Approximate values from a learned model for known or invented materials (not calculations)

* amorphous Ti1O1.71N0.19 on monolayer WS2: ML-r²SCAN with hybrid band edges (remark: a learned potential made the glass; this method failed a lab check) CBO (Ti1O1.71N0.19 relative to WS2) -0.07 eV
* Pt2B(0001)/KNdTe2(0001): ML-r²SCAN+rVV10 with HSE06 band edges (remark: this method failed a lab check; 4f levels left out) φBn 1.81 eV
* Mn6 Pd19 Sc4 Zn5 (space group I-4, no. 82): ML-r²SCAN ωp 2.73 eV
* Ba0.5Pb0.5Zr0.5Ti0.5O3/Ba0.5Sr0.5Zr0.75Sn0.25O3 heterojunction (substrate: Ba0.5Pb0.5Zr0.5Sn0.5O3(001)): an ML model of a dielectric-dependent hybrid+SOC (remark: this method failed a lab check) conduction band offset Ec(Ba0.5Sr0.5Zr0.75Sn0.25O3) − Ec(Ba0.5Pb0.5Zr0.5Ti0.5O3) 1.46 eV
* B1 Cs7 O12 Pb7 (space group P2, no. 3): ML-HSE ε∞ 3.71
* Mo2 O8 Sn1 (space group P213, no. 198): ML-r²SCAN average electron effective mass 6.0 m0
* I4/mmm WSi2(110) on Fm-3m Rb2O(111), fit 3: ML-r²SCAN+rVV10 with HSE06 band edges (remark: this method failed a lab check) φBn 2.03 eV
* Al2 Co1 Fe1 Ir2(101) (space group P4/mmm, no. 123): ML-r²SCAN+rVV10 work function Φ 4.55 eV
* Ba1 O6 Pb1 Ti2 (space group Fm-3m, no. 225): ML-r²SCAN formation energy from the elements -2.95 eV atom⁻¹
* Ni3Ge in contact with diamond(111): ML-r²SCAN areal energy density of the interface 3.40 J/m^2
* Nb2Se3 in contact with 6H-SiC(0001): ML-r²SCAN areal energy density of the interface 2.08 J/m^2
* Mn1 Ni4 Pt1(010) (space group Cmmm, no. 65): ML-r²SCAN work function Φ 4.70 eV
* rhodium in contact with aluminum nitride (000-1): ML-r²SCAN areal energy density of the interface 2.28 J/m^2
* Ni2As2O7 (space group P21/c), (010) surface: an ML model of the study of adsorption in HSE06 (starting from r²SCAN's structures) adsorption energy E_ads of OH calculated with the HSE06 hybrid functional 2.10 eV
* amorphous tin indium gallium oxide (In/(Sn+In+Ga) = 0.33, Ga/(Sn+In+Ga) = 0.3): ML-r²SCAN+rVV10 (remark: a learned potential made the glass) gravimetric density 6.38 g/cc
* lanthanum gallate/Ag0.5K0.5TaO3 heterojunction (substrate: NdGaO3(001)): an ML model of a dielectric-dependent hybrid+SOC (remark: this method failed a lab check) valence band offset Ev(LaGaO3) − Ev(K0.5Ag0.5TaO3) -0.46 eV
* Bi7 Li7 Re1 Rh7 Si2 (space group C2/m, no. 12): ML-r²SCAN ωp 2.76 eV
* H15C14N4O5 (space group Cmce, no. 64): ML-r²SCAN+rVV10 formation energy from the elements -0.26 eV atom⁻¹
* copper germanium telluride (010)/nickel ferrite (100) [spinel (110)] interface: ML-r²SCAN+rVV10 (remark: this method failed a lab check) work per unit area to separate the interface into two free surfaces 0.99 J/m^2
* O6 Sr3 V1 (space group Cmc21, no. 36): ML-r²SCAN formation energy from the elements -2.88 eV atom⁻¹
* chromium diphosphide in contact with silicon(111): ML-r²SCAN with HSE06 band edges (remark: this method failed a lab check) φBn 0.50 eV
* K3NaMo2O8 (space group P-3m1): ML-r²SCAN static dielectric constant κ 8.7
* Al(001) on TeO2(101) (paratellurite structure): ML-r²SCAN+rVV10 (remark: this method failed a lab check) reversible work per unit area to separate the interface into two free surfaces 2.93 J/m^2
* Hf1 Pu7 Sn8 Te16 (space group C2/m, no. 12): ML-r²SCAN+rVV10 formation energy from the elements -0.87 eV atom⁻¹
* C4H7N3O4S (space group P21/c, no. 14): ML-r²SCAN+rVV10 elastic shear modulus 8.0 GPa
* Ni31 O32 Zn1 (space group Pm-3m, no. 221), temperature: 300: ML-r²SCAN average lattice thermal conductivity κL at 300 K without isotope scattering (Boltzmann transport equation, r2SCAN) 33 W m-1 K-1
* amorphous Ni84Y16: ML-r²SCAN (remark: a learned potential made the glass; the modulus is about 15% above a fully relaxed glass's) modulus of elasticity 101 GPa
* As3 Cu1 Hg2 In1 P5 (space group C2/c, no. 15): ML-r²SCAN elastic shear modulus 26.2 GPa
* Tl(0001) on PbWO4(101) (scheelite structure): ML-r²SCAN+rVV10 with HSE06 band edges φBn 1.55 eV
* zirconium (space group P63/mmc, no. 194), isolated Ga solute atom: ML-r²SCAN ΔH_sol (elemental solute reference) -0.88 eV
* O5 Rb1 Sc3(100) (space group Pnma, no. 62): ML-r²SCAN surface energy γ 0.82 J/m^2
* Hf5Te4(100)/aluminum nitride (10-10), fit 3: ML-r²SCAN+rVV10 with HSE06 band edges (remark: this method failed a lab check) φBn 2.48 eV